Estimated by a model fitted to DFT

estimated HSE06 gives Cd on Al's site next to Se on O's site in alpha-Al2O3 (R-3c) a binding energy (positive if they attract) (between neutral defects) of 1.8 eV. surrogate HSE06 gives a tin substitutional on boron paired with a niobium substitutional on boron in hexagonal boron nitride (remark: shallow levels aren't counted) a transition level above valence band (+1/0) of 3.12 eV. ML-predicted HSE06 gives As on C's site next to Au on C's site in 4H-SiC (P63mc) a binding energy (positive if they attract) (between neutral defects) of 2.17 eV. ML-r2SCAN gives diffusion of interstitial bromine in rhombohedral lanthanum aluminium oxide (q = -1) a migration barrier of 1.19 eV.